Calculated results with some random noise added

| Compound | Symmetry | System | Theory | Remark | Result |
|---|---|---|---|---|---|
| cubic indium phosphide (InP) | F-43m, cubic | interstitial Sb diffusion, zinc-blende, charge state +1 | approximate r²SCAN | - | migration barrier (in all three dimensions) 1.05 eV |
| wurtzite gallium nitride | P6_3mc, hexagonal | F(i)-C(N) complex | approximate HSE | C_N–F_i(+1) can rearrange into a lower defect; the host may rearrange around C_N–F_i(+1); C_N–F_i can rearrange into a lower defect | transition level above valence band (+1/0) 0.92 eV |
| cubic yttria (Y2O3) | Ia-3, cubic | interstitial Mn diffusion, bixbyite, charge state +3, unpaired electrons: 4 | approximate r²SCAN | r2SCAN's barrier changed by -0.33 eV from the smaller supercell to the larger, so it may not be converged in the cell's size | migration barrier (in all three dimensions) 0.6 eV |
| monoclinic IGZO (InGaZnO4) | P2/m, monoclinic | O(i)-W(In) complex, ordered mixed crystal | approximate HSE | - | transition level above valence band (+3/+1) 1.61 eV |
| diamond-cubic Ge | Fd-3m | P on Ge's site next to S on Ge's site | approximate HSE | - | binding energy (positive if they attract) (between neutral defects) 1.23 eV |
| β-silicon nitride | P6_3/m, hexagonal | O(i)-C(Si) complex | approximate HSE | C_Si–O_i(+2) can rearrange into a lower defect; C_Si–O_i(0) can rearrange into a lower defect; C_Si–O_i can rearrange into a lower defect; the host may rearrange around C_Si–O_i(+2) | transition level above valence band (+2/0) 0.24 eV |
| baddeleyite-type hafnia | - | N(i)-N(i) complex | approximate HSE | the host may rearrange around N_i–N_i(-4); N_i–N_i(-4) may not be converged | transition level above valence band (-2/-4) 3.9 eV |
| zincite (zinc oxide) | - | V(Zn)-F(O) complex | approximate HSE | - | binding energy (positive if they attract) (between neutral defects) 2.69 eV |
| 4H-silicon carbide | P6_3mc, hexagonal | vanadium substitutional on Si paired with a Si-on-C antisite defect | approximate HSE | - | binding energy (positive if they attract) (Fermi level at the conduction band's bottom) 0.8 eV |
| monoclinic zirconium dioxide | - | Y(Zr)-Hf(Zr) complex | approximate HSE | - | transition level above valence band (0/-1) 1 eV |
| α-quartz GeO2 | P3121 | N on O's site next to P on Ge's site | approximate HSE | - | binding energy (positive if they attract) (N_O(0) + P_Ge(+1) → N_O–P_Ge(+1)) 0.39 eV |
| SnO | P4/nmm | Zn migration by the interstitial mechanism, tetragonal, charge +2 | approximate HSE | - | migration barrier (within the (0 0 1) plane) 0.29 eV |
| wurtzite aluminum nitride | P6_3mc, hexagonal | S(N)-Mg(Al) complex | approximate HSE | - | binding energy (positive if they attract) (Mg_Al(0) + S_N(+1) → Mg_Al–S_N(+1)) 0.2 eV |
| zinc-blende GaAs | F-43m | Ga on As's site next to interstitial Li | approximate HSE | - | binding energy (positive if they attract) (Ga_As(0) + Li_i(+1) → Ga_As–Li_i(+1)) 0.34 eV |
| α-aluminum oxide | - | O(i)-Y(Al) complex | approximate HSE | Y_Al–O_i(-2) is lower with its parts further apart | binding energy (positive if they attract) (Y_Al(0) + O_i(-2) → Y_Al–O_i(-2)) 0.91 eV |
| zincblende cadmium telluride | F-43m, cubic | V(Cd)-Br(Te) complex | approximate HSE | - | transition level above valence band (+1/-1) 0.13 eV |